Surrogate-model predictions

gallium nitride, copper–tin complex (Cu$_{i}$–Sn$_{Ga}$)
functional: ML-estimated HSE06
binding energy (positive if they attract) (Fermi level at mid-gap): -0.42 eV

ordered Hf$_{0.5}$Zr$_{0.5}$O$_2$ (Pc), vacancy–beryllium complex (V$_{Zr}$–Be$_{Zr}$), ordered mixed crystal
functional: surrogate HSE06
binding energy (positive if they attract) (Be_Zr(-2) + v_Zr(-1) → Be_Zr–v_Zr(-3)): 0.74 eV

zinc-blende GaP (F-43m), Li on Ga's site next to O on P's site
functional: estimated HSE06
binding energy (positive if they attract) (between neutral defects): 2.87 eV

magnesium oxide, oxygen–arsenic complex (O$_{Mg}$–As$_{O}$)
functional: ML-HSE06
binding energy (positive if they attract) (As_O(-1) + O_Mg(0) → As_O–O_Mg(-1)): 3.17 eV